Learned estimates of DFT results for known or invented materials (not first-principles results).

## β-Al₀.₅In₀.₂₅Ga₁.₂₅O₃/β-Al₁.₂₅In₀.₂₅Ga₀.₅O₃ heterostructure, pseudomorphic on β-Al₁.₅In₀.₂₅Ga₀.₂₅O₃(2̄01)
an ML model of a dielectric-dependent hybrid + spin-orbit coupling results
remark: this method failed a lab check
valence band offset Ev(β-Al₀.₅In₀.₂₅Ga₁.₂₅O₃) − Ev(β-Al₁.₂₅In₀.₂₅Ga₀.₅O₃): 0.28 eV

## potassium tantalate/SrZr₀.₂₅Sn₀.₇₅O₃ heterostructure, pseudomorphic on La₀.₅Bi₀.₅Al₀.₂₅Sc₀.₇₅O₃(001)
an ML model of a dielectric-dependent hybrid + spin-orbit coupling results
remark: this method failed a lab check
valence band offset Ev(KTaO₃) − Ev(SrZr₀.₂₅Sn₀.₇₅O₃): 0.46 eV

## KTaO3/SrHfO3 on CaZr0.75Ti0.25O3(001)
an ML model of a dielectric-dependent hybrid + spin-orbit coupling results
remark: this method failed a lab check
valence band offset Ev(KTaO₃) − Ev(SrHfO₃): 0.19 eV

## Ba₀.₅Ca₀.₅TiO₃/potassium tantalate heterostructure, pseudomorphic on LaScO₃(001)
an ML model of a dielectric-dependent hybrid + spin-orbit coupling results
remark: this method failed a lab check
valence band offset Ev(Ba₀.₅Ca₀.₅TiO₃) − Ev(KTaO₃): 0.28 eV

## lead hafnate/YSc₀.₅Lu₀.₅O₃ heterostructure, pseudomorphic on SrTiO₃(001)
an ML model of a dielectric-dependent hybrid + spin-orbit coupling results
remark: this method failed a lab check
valence band offset Ev(PbHfO₃) − Ev(YSc₀.₅Lu₀.₅O₃): 0.44 eV

## β-(Al₀.₆₂₅Ga₀.₃₇₅)₂O₃/β-Al₀.₂₅In₀.₂₅Ga₁.₅O₃ heterostructure, pseudomorphic on β-Al₀.₂₅In₀.₂₅Ga₁.₅O₃(010)
an ML model of a dielectric-dependent hybrid + spin-orbit coupling results
remark: this method failed a lab check
valence band offset Ev(β-Al₁.₂₅Ga₀.₇₅O₃) − Ev(β-Al₀.₂₅In₀.₂₅Ga₁.₅O₃): -0.07 eV

## BiAl₀.₅Sc₀.₅O₃/potassium tantalate heterostructure, pseudomorphic on KTaO₃(001)
an ML model of a dielectric-dependent hybrid + spin-orbit coupling results
remark: this method failed a lab check
valence band offset Ev(BiAl₀.₅Sc₀.₅O₃) − Ev(KTaO₃): 0.67 eV

## lead metastannate/barium titanate heterostructure, pseudomorphic on KTaO₃(001)
an ML model of a dielectric-dependent hybrid + spin-orbit coupling results
remark: this method failed a lab check
valence band offset Ev(PbSnO₃) − Ev(BaTiO₃): 0.25 eV

## potassium niobate/silver tantalate heterostructure, pseudomorphic on LaScO₃(001)
an ML model of a dielectric-dependent hybrid + spin-orbit coupling results
remark: this method failed a lab check
valence band offset Ev(KNbO₃) − Ev(AgTaO₃): -0.30 eV

## Ba₀.₅Pb₀.₅HfO₃/BiAlO₃ heterostructure, pseudomorphic on BaTi₀.₂₅Ge₀.₇₅O₃(001)
an ML model of a dielectric-dependent hybrid + spin-orbit coupling results
remark: this method failed a lab check
valence band offset Ev(Ba₀.₅Pb₀.₅HfO₃) − Ev(BiAlO₃): 0.04 eV

## calcium titanate/Sr₀.₅Pb₀.₅Sn₀.₇₅Ge₀.₂₅O₃ heterostructure, pseudomorphic on KNbO₃(001)
an ML model of a dielectric-dependent hybrid + spin-orbit coupling results
remark: this method failed a lab check
valence band offset Ev(CaTiO₃) − Ev(Sr₀.₅Pb₀.₅Sn₀.₇₅Ge₀.₂₅O₃): -0.48 eV

## Sr₀.₅Ca₀.₅TiO₃/Ba₀.₅Pb₀.₅TiO₃ heterostructure, pseudomorphic on PrScO₃(001)
an ML model of a dielectric-dependent hybrid + spin-orbit coupling results
remark: this method failed a lab check
valence band offset Ev(Sr₀.₅Ca₀.₅TiO₃) − Ev(Ba₀.₅Pb₀.₅TiO₃): -0.60 eV

## KTa₀.₂₅Sb₀.₇₅O₃/yttrium scandate heterostructure, pseudomorphic on SrTiO₃(001)
an ML model of a dielectric-dependent hybrid + spin-orbit coupling results
remark: this method failed a lab check
valence band offset Ev(KTa₀.₂₅Sb₀.₇₅O₃) − Ev(YScO₃): -0.76 eV

## β-Al₀.₅In₀.₅GaO₃/β-Al₁.₂₅In₀.₂₅Sc₀.₅O₃ heterostructure, pseudomorphic on β-Ga₂O₃(010)
an ML model of a dielectric-dependent hybrid + spin-orbit coupling results
remark: this method failed a lab check
valence band offset Ev(β-Al₀.₅In₀.₅GaO₃) − Ev(β-Al₁.₂₅In₀.₂₅Sc₀.₅O₃): 0.34 eV

## Ba₀.₅Sr₀.₅Hf₀.₂₅Sn₀.₇₅O₃/calcium stannate heterostructure, pseudomorphic on K₀.₅Ag₀.₅NbO₃(001)
an ML model of a dielectric-dependent hybrid + spin-orbit coupling results
remark: this method failed a lab check
valence band offset Ev(Ba₀.₅Sr₀.₅Hf₀.₂₅Sn₀.₇₅O₃) − Ev(CaSnO₃): 0.14 eV

## potassium niobate/bismuth indate heterostructure, pseudomorphic on BaSnO₃(001)
an ML model of a dielectric-dependent hybrid + spin-orbit coupling results
remark: this method failed a lab check
valence band offset Ev(KNbO₃) − Ev(BiInO₃): -0.33 eV

## β-Al1.25In0.5Ga0.25O3/β-Al0.5Ga1.5O3 on β-Al1.5Sc0.5O3(010)
an ML model of a dielectric-dependent hybrid + spin-orbit coupling results
remark: this method failed a lab check
valence band offset Ev(β-Al₁.₂₅In₀.₅Ga₀.₂₅O₃) − Ev(β-Al₀.₅Ga₁.₅O₃): -0.11 eV

## silver niobate/potassium tantalate heterostructure, pseudomorphic on GdScO₃(001)
an ML model of a dielectric-dependent hybrid + spin-orbit coupling results
remark: this method failed a lab check
valence band offset Ev(AgNbO₃) − Ev(KTaO₃): 0.90 eV

## LaAl₀.₂₅In₀.₇₅O₃/potassium niobate heterostructure, pseudomorphic on SrTiO₃(001)
an ML model of a dielectric-dependent hybrid + spin-orbit coupling results
remark: this method failed a lab check
valence band offset Ev(LaAl₀.₂₅In₀.₇₅O₃) − Ev(KNbO₃): 0.26 eV

## PbHf₀.₂₅Sn₀.₇₅O₃/Ba₀.₅Pb₀.₅SnO₃ heterostructure, pseudomorphic on LaYO₃(001)
an ML model of a dielectric-dependent hybrid + spin-orbit coupling results
remark: this method failed a lab check
valence band offset Ev(PbHf₀.₂₅Sn₀.₇₅O₃) − Ev(Ba₀.₅Pb₀.₅SnO₃): 0.46 eV

## K₀.₅Ag₀.₅NbO₃/lanthanum gallate heterostructure, pseudomorphic on SrTiO₃(001)
an ML model of a dielectric-dependent hybrid + spin-orbit coupling results
remark: this method failed a lab check
valence band offset Ev(K₀.₅Ag₀.₅NbO₃) − Ev(LaGaO₃): 0.63 eV

## potassium niobate/Ba₀.₅Pb₀.₅SnO₃ heterostructure, pseudomorphic on SrSn₀.₇₅Ti₀.₂₅O₃(001)
an ML model of a dielectric-dependent hybrid + spin-orbit coupling results
remark: this method failed a lab check
valence band offset Ev(KNbO₃) − Ev(Ba₀.₅Pb₀.₅SnO₃): 0.03 eV

## BaHf0.5Ti0.5O3/Ba0.5Sr0.5HfO3 on Ba0.5Sr0.5Hf0.75Sn0.25O3(001)
an ML model of a dielectric-dependent hybrid + spin-orbit coupling results
remark: this method failed a lab check
valence band offset Ev(BaHf₀.₅Ti₀.₅O₃) − Ev(Ba₀.₅Sr₀.₅HfO₃): 0.44 eV

## KTaO3/NaTaO3 on K0.5Na0.5Ta0.25Nb0.75O3(001)
an ML model of a dielectric-dependent hybrid + spin-orbit coupling results
remark: this method failed a lab check
valence band offset Ev(KTaO₃) − Ev(NaTaO₃): 0.02 eV